# Predictions of a model fitted to DFT for possibly hypothetical materials (not first-principles results)

When trigonal H2Si2C2O (P-3m1, No. 164) (at 300 K) is calculated with ML-r²SCAN, the isotopically pure lattice thermal conductivity is 61 W/mK.
We ran ML-r2SCAN+rVV10 on Ag2ZnV2O7 (P-421m) (temperature: 300) and found that its r2SCAN-BTE orientationally averaged lattice thermal conductivity at room temperature in the isotopically pure limit is 0.77 W/mK.
When ScSbSe3 (Pnma) is calculated with ML-r²SCAN, the r2SCAN-BTE orientationally averaged lattice thermal conductivity at room temperature in the isotopically pure limit is 1.83 W/mK.
We ran ML-r²SCAN on rhombohedral BrHK7NbO8Sb2 (R-3, No. 148) (at 300 K) and found that its isotopically pure lattice thermal conductivity is 0.87 W/mK.
We ran ML-r²SCAN on triclinic FeN2Na4 (P-1, No. 2) (at 300 K) and found that its isotopically pure lattice thermal conductivity is 2.17 W/mK.
When CaSmCuO3Cl (P4/nmm) (at 300 K) is calculated with ML-r²SCAN, the isotopically pure lattice thermal conductivity is 3.3 W/mK.
When orthorhombic AsBa2MgSb (Cmc21, No. 36) (at 300 K) is calculated with ML-r2SCAN+rVV10, the isotopically pure lattice thermal conductivity is 2.04 W/mK.
When orthorhombic Al2CaHfO6 (Pnnm, No. 58) is calculated with ML-r²SCAN, the r2SCAN-BTE orientationally averaged lattice thermal conductivity at room temperature in the isotopically pure limit is 6.0 W/mK.
When rhombohedral AsO6Y3 (R-3, No. 148) is calculated with ML-r²SCAN, the r2SCAN-BTE orientationally averaged lattice thermal conductivity at room temperature in the isotopically pure limit is 4.2 W/mK.
When orthorhombic Gd2O2Sb (Cmce, No. 64) is calculated with ML-r²SCAN, the r2SCAN-BTE orientationally averaged lattice thermal conductivity at room temperature in the isotopically pure limit is 4.0 W/mK.
We ran ML-r2SCAN+rVV10 on monoclinic Cl3CsCu (C2/c, No. 15) (at 300 K) and found that its isotopically pure lattice thermal conductivity is 0.61 W/mK.
When orthorhombic F5K2Sm (Pnma, No. 62) (at 300 K) is calculated with ML-r²SCAN, the isotopically pure lattice thermal conductivity is 1.45 W/mK.